Estimates from a network trained on simulations for known or invented materials (not simulated directly)

[ML-r²SCAN shifted to the HSE06 gap] Cu₂YAlSe₂S₂ [C2, monoclinic]: photon energy at which the direct absorption coefficient reaches 1 μm⁻¹ = 2.63 eV
[ML-r²SCAN shifted to the HSE06 gap] Na₃SbO₂Se₂ [Pbca, orthorhombic]: photon energy at which the direct absorption coefficient reaches 1 μm⁻¹ = 2.95 eV